Machine-learning estimates, not calculations

## Pm-3m CoGa(110) on Im-3m Mo(111)
estimated r2SCAN+rVV10 results
work of separation: 3.87 J/m²

## film of P-3m1 Ta2C(01-11) on P-4m2 InGaAs2(001) [zincblende (100)]
estimated r2SCAN+rVV10 results
remark: this method failed a lab check: work of separation
work of separation: 1.93 J/m²

## film of Fd-3m LaPt2(111) on Fm-3m Rb2O(111)
estimated r2SCAN+rVV10 results
remark: this method failed a lab check: work of separation
work of separation: 1.39 J/m²

## CuZn(110) on C(110) (diamond structure)
estimated r2SCAN+rVV10 results
remark: this method failed its lab check
work of separation: 2.97 J/m²

## film of I-43d Bi4Si3O12(110) on Pm-3m SrZrO3(110)
estimated r2SCAN+rVV10 results
work of separation: 1.15 J/m²

## film of P6_3/mmc Mg(0001) on I4mm Pb2ZrTiO6(100) [perovskite (110)]
estimated r2SCAN+rVV10 results
remark: this method failed a lab check: work of separation
work of separation: 1.8 J/m²

## film of P6/mmm MgB2(10-11) on P-4m2 InGaSb2(100) [zincblende (110)]
estimated r2SCAN+rVV10 results
remark: this method failed a lab check: work of separation
work of separation: 1.23 J/m²

## film of P6_3/mmc Ti(0001) on P-3m1 Ag2F(01-11)
estimated r2SCAN+rVV10 results
work of separation: 4.08 J/m²